Surrogate-model predictions

{"formula": "hexagonal Ho (10-11) on top of monoclinic Ir4Si5 (100)", "xc": "ML-r2SCAN+rVV10", "interface separation energy [J m⁻²]": 3.79}
{"formula": "B32 LiGa (110) on top of CaF2-type NiSi2 (110)", "xc": "ML-r2SCAN+rVV10", "interface separation energy [J m⁻²]": 1.63}
{"formula": "TiAl3-type NbGa3 (001) on top of cubic YNiBi (110)", "xc": "ML-r2SCAN+rVV10", "remark": "this method failed a lab check: work of separation", "interface separation energy [J m⁻²]": 2.13}
{"formula": "cubic BaMoO3 (100) on top of tetragonal YSi2 (001)", "xc": "ML-r2SCAN+rVV10", "interface separation energy [J m⁻²]": 2.37}
{"formula": "Pm-3m HoMg(110) on P213 RhSi(110)", "xc": "ML-r2SCAN+rVV10", "interface separation energy [J m⁻²]": 3.09}
{"formula": "antifluorite Ir2P (100) on top of tetragonal Rb2HgO2 (001)", "xc": "ML-r2SCAN+rVV10", "remark": "this method failed a lab check: work of separation", "interface separation energy [J m⁻²]": 1.42}
{"formula": "orthorhombic PdSi (101) on top of orthorhombic GeF2 (011)", "xc": "ML-r2SCAN+rVV10", "remark": "this method failed a lab check: work of separation", "interface separation energy [J m⁻²]": 0.55}
{"formula": "orthorhombic Cr3C2 (101) on top of rhombohedral CuAlO2 (11-20)", "xc": "ML-r2SCAN+rVV10", "remark": "this method failed a lab check: work of separation", "interface separation energy [J m⁻²]": 1.88}
{"formula": "D0a Cu3Al (100) on top of orthorhombic CaNb2O4 (011)", "xc": "ML-r2SCAN+rVV10", "remark": "this method failed a lab check: work of separation", "interface separation energy [J m⁻²]": 1.81}
{"formula": "cubic MgPd (110) on top of monoclinic Pb2O3 (100)", "xc": "ML-r2SCAN+rVV10", "remark": "this method failed a lab check: work of separation", "interface separation energy [J m⁻²]": 1.95}
{"formula": "orthorhombic Mo2C (111) on top of body-centered cubic Li (100)", "xc": "ML-r2SCAN+rVV10", "interface separation energy [J m⁻²]": 2.47}
{"formula": "hexagonal PtSn (10-11) on top of zircon-type ZrSiO4 (100)", "xc": "ML-r2SCAN+rVV10", "remark": "this method failed a lab check: work of separation", "interface separation energy [J m⁻²]": 0.74}
{"formula": "orthorhombic NiGe (001) on top of orthorhombic BaCO3 (100)", "xc": "ML-r2SCAN+rVV10", "remark": "this method failed a lab check: work of separation", "interface separation energy [J m⁻²]": 0.55}
{"formula": "tetragonal Pt2Si (112) on top of cubic LuS (100)", "xc": "ML-r2SCAN+rVV10", "interface separation energy [J m⁻²]": 2.73}
{"formula": "tetragonal Ba2SnO4 (001) on top of cubic perovskite RbGeI3 (100)", "xc": "ML-r2SCAN+rVV10", "interface separation energy [J m⁻²]": 0.47}
{"formula": "tetragonal Ag2BaGeS4 (100) on top of orthorhombic Ag3AsS4 (010)", "xc": "ML-r2SCAN+rVV10", "interface separation energy [J m⁻²]": 0.46}